At the ML-r2SCAN+rVV10 level, 1L BiOBr contacted by NiTe2 shows an unrelaxed W_sep of 0.24 J/m^2.

At the ML-HSE06 + SOC level, an In0.6875Ga0.3125As/Al0.1875Ga0.8125Sb heterostructure, pseudomorphic on InP(001) (remark: this method failed a lab check) shows a conduction band discontinuity ΔEc (positive if higher in Al0.1875Ga0.8125Sb) of 1.00 eV.

According to ML-r²SCAN, trigonal ordered ZrNi2Ga0.5Al0.5 [P-3m1] has a predicted E_gap of 0.00 eV.

According to ML-r2SCAN+rVV10, monoclinic La4OSn2 [P21/m] has a plasma energy ħω_p of 1.35 eV.

According to ML-r2SCAN, from the Fermi surface, tetragonal Ga3NbNi4 [I4/mmm] has a mean intraband plasma frequency of 3.81 eV.

At the ML-r²SCAN level, hexagonal GaY3Zr4 [P-6m2] shows a plasma energy ħω_p of 2.50 eV.

According to ML-r²SCAN, tetragonal B4Ir4Sm [P42/nmc] has a shear modulus of 105 GPa.

According to ML-r²SCAN, BaSr3CaSc2WO11 [P-1] has a shear modulus of 76 GPa.

According to ML-r2SCAN+rVV10, trigonal Cs4N10Sb3TaW [P-3m1] has an effective mass of electrons of 0.51 m₀.

According to ML-r²SCAN, Nb2RuC [R-3m] has an E_form of -0.37 eV atom⁻¹.

According to ML-r2SCAN+U, CdV2O6 [C2/m] (remark: without LO-TO splitting) has a maximum zone-center phonon frequency (no LO-TO splitting) of 944 cm-1.

According to ML-r²SCAN, monoclinic NOTa [C2/m] has an effective mass of electrons of 1.19 m₀.

According to ML-GW (G0W0@r2SCAN), monoclinic La2O5Os [C2/m] has a predicted E_gap of 1.34 eV.

At the ML-r²SCAN level, orthorhombic GdGeRu [Pnma] shows an E_form of -0.72 eV atom⁻¹.

At the ML-r2SCAN+U level, LiHf2NpFe2O8 [C2/m] shows a mh of 22.8 m₀.

According to an ML model of a dielectric-dependent hybrid + SOC, LaGa0.25Y0.75O3/BaTi0.25Ge0.75O3 on KTaO3(001) (remark: this method failed a lab check) has a conduction band discontinuity ΔEc (positive if higher in BaTi0.25Ge0.75O3) of -3.22 eV.